1. Mg-Al-Rh compound MgAlRh4 (No. 71): ML-r2SCAN meta-GGA R(450 nm) 63 %